Approximate values: calculated results with some random noise added.

Checked the approximate hybrid DFT (HSE06) binding energy (positive if they attract) (Li_Ga(-1) + Li_i(+1) → Li_Ga–Li_i(0)) for the lithium-lithium pair (Li_i–Li_Ga) in gallium(III) nitride and got about 1.5 eV.
Checked the approximate r2SCAN (Ansatz, on VASP's structure, k points: 4) segregation energy from the bulk for B for Si in plane 3 (site 1, with 4 Si as neighbours) at a contact of amorphous Ti0.50Si0.50 on Si, sample 5 and got -0.82 eV.
Approximate DFT (r2SCAN) puts the upper bound on the migration barrier (in all three dimensions) for Ni_i migration in yttrium trifluoride (Pnma, No. 62, orthorhombic, q=0) at 1.19 eV.
Approximate HSE06 with spin–orbit coupling predicts the shift of the electron barrier for the P-on-Ge defect in atomic layer 4 (site 3, next to 2 Ge and 2 Si atoms) of the Si0.5Ge0.5/amorphous Ti0.50(Si,Ge)0.50 junction, sample 22 to be about -0.66 eV.
Result for 4H-SiC(000-1) contacted by Ni3Si (remark: this method failed its lab check), approximate r2SCAN with HSE06 band edges level, electron barrier: 1.2 eV.
The approximate DFT (r2SCAN) result for the migration barrier (in all three dimensions) of Co migration by the interstitial mechanism in CaF2 (Fm-3m, fluorite-type, charge +2, unpaired electrons: 3) (remark: By the program's test, r2SCAN's top is a crossing of two electronic states, and not a smooth saddle) is 2.52 eV.
The top of the highest hop in which the guest moves that approximate DFT (r2SCAN) assigns to V_Al-mediated Ga_Al diffusion in aluminium arsenide (q=-3) is about 1.75 eV.
Within approximate DFT (r2SCAN), the migration barrier (within the (0 0 1) plane) for Sn_i migration in tungsten(IV) selenide (P63/mmc, No. 194, bulk 2H, q=+2) (remark: r2SCAN's barrier changed by -0.26 eV from the smaller supercell to the larger, so it may not be converged in the cell's size) comes to about 1.1 eV.
Property: electron barrier from the lower sheet into the upper; system: CF on In2Se3-tet; approximate r2SCAN+rVV10 with HSE06 band edges value: about -0.16 eV.
The approximate r2SCAN+rVV10 with HSE06 band edges value of the hole barrier from the lower sheet into the upper for a bilayer with MoSeS on top of MoTe2 (remark: this method failed a lab check: barrier for holes) is about 1.43 eV.
As for Ni_i migration in hafnium dioxide (Pca21, No. 29, polar orthorhombic, q=+2, unpaired electrons: 2), the migration barrier (along [0 0 1]) with approximate DFT (r2SCAN) comes out at about 2.44 eV.
In the approximate DFT (r2SCAN) description of V_Ru-mediated Ni_Ru diffusion in ruthenium metal, the vacancy formation energy is 2.67 eV.
Estimated binding energy (positive if they attract) (O_N(-1) + O_i(-2) → O_N–O_i(-3)) for the oxygen-oxygen pair (O_i–O_N) in β-trisilicon tetranitride (remark: the host may rearrange around O_N(-1); the host may rearrange around O_i(-2)) (approximate hybrid DFT (HSE06)): -0.1 eV.
